Surrogate-model predictions

Formula  Theory  Remark  Result
perovskite Ti3AlC(110) grown on cubic YIr2(100)  surrogate r²SCAN+rVV10  -  work per unit area to separate the interface into two free surfaces 4.52 J/m²
Pm-3m Ti3InN(110) on P21/m HfS3(001)  surrogate r²SCAN+rVV10  this method failed a lab check: work of separation  work per unit area to separate the interface into two free surfaces 3.75 J/m²
δ-Ni2Si(100) grown on monoclinic TaSb2(20-1)  surrogate r²SCAN+rVV10  -  work per unit area to separate the interface into two free surfaces 2.57 J/m²
CsCl-type SmRh(111) grown on monoclinic YTaO4(001)  surrogate r²SCAN+rVV10  this method failed a lab check: work of separation  work per unit area to separate the interface into two free surfaces 1.65 J/m²
Cu3Au(111) deposited on B-type pentoxide-type Ta2O5(110)  surrogate r²SCAN+rVV10  this method failed a lab check: a work of adhesion's change between two substrates  reversible work per unit area to separate the interface into two free surfaces 1 J/m²
monoclinic Nb6C5(110) grown on monoclinic Ir4Si5(100)  surrogate r²SCAN+rVV10  -  work per unit area to separate the interface into two free surfaces 3.21 J/m²
rhombohedral MoB2(10-14) grown on hexagonal Ti2AlC(0001)  surrogate r²SCAN+rVV10  -  work per unit area to separate the interface into two free surfaces 4.91 J/m²
orthorhombic PtO2(010) grown on orthorhombic CaTiO3(100)  surrogate r²SCAN+rVV10  -  work per unit area to separate the interface into two free surfaces 1.9 J/m²
P6/mmm ThIr5(11-21) on P63mc GaN(10-10)  surrogate r²SCAN+rVV10  this method failed a lab check: work of separation  work per unit area to separate the interface into two free surfaces 2.91 J/m²
tetragonal HfSiS(001) grown on cubic LaRu2(100)  surrogate r²SCAN+rVV10  -  work per unit area to separate the interface into two free surfaces 1.75 J/m²
Rh(111) deposited on orthorhombic perovskite-type LaInO3(010)  surrogate r²SCAN+rVV10  this method failed a lab check: a work of adhesion's change between two substrates  reversible work per unit area to separate the interface into two free surfaces 2.17 J/m²
CrB-type TaB(001) grown on δ-NbN(100)  surrogate r²SCAN+rVV10  -  work per unit area to separate the interface into two free surfaces 3.78 J/m²